| Formula | Symmetry | Case | Method | Remark | Result |
|---|---|---|---|---|---|
| a-SiO2/a-HfO2 interface with In–Te oxide interlayer (cation ratio 75:25) | - | - | ML-DFT (r2SCAN) | a learned potential made the glass; this method failed a lab check; the HfO2 is largely crystalline | threshold-voltage change (ΔV_TH) -0.254 V |
| CsErZnO3 | Cmcm | - | ML-DFT (r2SCAN) | - | ε(0) 12.1 |
| InP–In0.1875Al0.375Ga0.4375As heterointerface (substrate: In0.375Al0.625As(001)) | - | - | ML-HSE06 with spin–orbit coupling | this method failed a lab check | valence-band offset (InP minus In0.1875Al0.375Ga0.4375As) -0.28 eV |
| BiCuO4 | P21/c, No. 14 | T = 300 K | ML-DFT (r2SCAN) | - | monoisotopic lattice thermal conductivity 8.9 W m-1 K-1 |
| Fm-3m BaO(100) on P41212 SiO2(100) | - | - | ML-r²SCAN+rVV10 with HSE06 band edges | - | valence-band offset (BaO minus SiO2) 2.51 eV |
| Al(111)/CuGaO2(01-12) stack | - | - | ML-r²SCAN+rVV10 with HSE06 band edges | this method failed a lab check | barrier height Φ_Bn 0.68 eV |
| Rb2ZnCl4(010)/Ag2BaSnSe4(001) heterostructure | - | - | ML-r²SCAN+rVV10 with HSE06 band edges | - | valence-band offset (Rb2ZnCl4 minus Ag2BaSnSe4) -3.56 eV |
| TaSbTePd | P-6m2 | (10-11) surface | ML-r²SCAN+rVV10 | - | surface energy 0.85 J m-2 |
| Si5As2P3Ru2Pt3 | C2/c | - | ML-r²SCAN+rVV10 | - | ΔE_f -0.57 eV/atom |
| Rh(111)–monolayer MoTe2 interface | - | - | ML-r²SCAN+rVV10 with HSE06 band edges | this method failed a lab check | barrier height Φ_Bn 0.81 eV |
| BHN2Sr2 | Pnma, No. 62 | hydrogen on the strontium site (H_Sr), in the growth limit that most favours this defect | ML-r²SCAN with HSE06 band edges | further charges may be stable | defect formation energy at mid-gap 2.96 eV |
| InAs–In0.5625Al0.25Ga0.1875As heterointerface (substrate: InAs(110)) | - | - | ML-HSE06 with spin–orbit coupling | this method failed a lab check | conduction-band offset (In0.5625Al0.25Ga0.1875As minus InAs) 0.18 eV |
| As2Rb4Zn | R-3m, No. 166 | zinc monovacancy (V_Zn) | ML-r²SCAN+rVV10 with HSE06 band edges | further charges may be stable | (+/0) defect level above the top of the valence band 0.68 eV |
| Ni4Ti5V | Pmma, No. 51 | - | ML-DFT (r2SCAN) | - | predicted bandgap energy 0.00 eV |
| Ba0.5Ca0.5Sn0.5Ti0.5O3–LaScO3 heterointerface (substrate: Ba0.5Pb0.5Hf0.75Ti0.25O3(001)) | - | - | an ML model of a dielectric-dependent hybrid with spin–orbit coupling | this method failed a lab check | valence-band offset (Ba0.5Ca0.5Sn0.5Ti0.5O3 minus LaScO3) -0.28 eV |
| Ca4ScTe5 | R-3m, No. 166 | - | ML-r²SCAN+rVV10 | - | modulus of elasticity in shear 29.7 GPa |
| lithium zinc bromide | P4122, No. 91 | - | ML-DFT (r2SCAN) | - | K_0 25.4 GPa |
| Al0.625Ga0.375As0.375P0.625–In0.1875Al0.8125As0.4375P0.5625 heterointerface (substrate: GaSb(001)) | - | - | ML-HSE06 with spin–orbit coupling | this method failed a lab check | valence-band offset (Al0.625Ga0.375As0.375P0.625 minus In0.1875Al0.8125As0.4375P0.5625) 0.17 eV |
| a-SiO2/a-HfO2 interface with Nd–Ti oxide interlayer (cation ratio 75:25) | - | - | ML-DFT (r2SCAN) | a learned potential made the glass; this method failed a lab check; the HfO2 is largely crystalline | threshold-voltage change (ΔV_TH) -0.431 V |
| KxNa1−xTaO3 (x = 0.5)–Sr0.5Pb0.5Sn0.75Ge0.25O3 heterointerface (substrate: BiScO3(001)) | - | - | an ML model of a dielectric-dependent hybrid with spin–orbit coupling | this method failed a lab check | conduction-band offset (Sr0.5Pb0.5Sn0.75Ge0.25O3 minus K0.5Na0.5TaO3) -0.31 eV |
| CaCl6KSb(2-1-12) surface | P312, No. 149 | - | ML-RPBE | - | adsorption energy of NH2 calculated with the RPBE functional 1.01 eV |
| LiAlHf2N4 | P-3m1 | (0001) surface | ML-DFT (r2SCAN) | - | ionization energy 2.95 eV |
| As9Bi2Ga8In17 | P-4m2, No. 115 | - | ML-DFT (r2SCAN) | - | K_0 51.1 GPa |
| copper | Fm-3m, No. 225 | single iridium impurity atom | ML-DFT (r2SCAN) | - | ΔH_sol (elemental solute reference) 0.34 eV |